## amorphous ZrO$_2$-Ta$_2$O$_5$-Nb$_2$O$_5$ (molar ratio 71.8:17.9:10.3)
ML-r²SCAN results
remark: a learned potential made the glass
static dielectric constant ε$_0$: 22.2

## FrHF$_2$ (space group I4/mcm)
ML-HSE results
electronic part of the relative permittivity (ε$_{el}$): 2.10